Estimated by a model fitted to DFT

| crystal | theory | remark | result |
|---|---|---|---|
| Ca$_{4}$As$_{2}$O (001) with a Mo$_{2}$B (101) overlayer | surrogate r²SCAN+rVV10 | this method failed a lab check: work of separation | work per unit area to separate the interface into two free surfaces 1.78 J/m^2 |
| F-43m NiMnSb(110) on R-3m Ba3Nb2O8(01-12) | surrogate r²SCAN+rVV10 | this method failed a lab check: work of separation | work per unit area to separate the interface into two free surfaces 1.19 J/m^2 |
| Ti(0001) on PbF2(111) (fluorite structure) | surrogate r²SCAN+rVV10 | this method failed a lab check: a work of adhesion's change between two substrates | reversible work per unit area to separate the interface into two free surfaces 2.21 J/m^2 |
| NaErS$_{2}$ (10$\bar{1}$4) with a BiOI (001) overlayer | surrogate r²SCAN+rVV10 | - | work per unit area to separate the interface into two free surfaces 0.34 J/m^2 |
| Fm-3m Pd(110) on P63/mmc WSe2(0001) | surrogate r²SCAN+rVV10 | this method failed a lab check: work of separation | work per unit area to separate the interface into two free surfaces 1.37 J/m^2 |
| AlInN$_{2}$ (010) [wurtzite (10-10)] with a TiGa$_{3}$ (001) overlayer | surrogate r²SCAN+rVV10 | this method failed a lab check: work of separation | work per unit area to separate the interface into two free surfaces 2.56 J/m^2 |
| P42/mnm Ti2N(111) on Pm-3n V3Si(100) | surrogate r²SCAN+rVV10 | - | work per unit area to separate the interface into two free surfaces 4.1 J/m^2 |
| TiO$_{2}$ (100) [P4$_{2}$/mnm] with a TiSe (10$\bar{1}$0) overlayer | surrogate r²SCAN+rVV10 | this method failed a lab check: work of separation | work per unit area to separate the interface into two free surfaces 0.88 J/m^2 |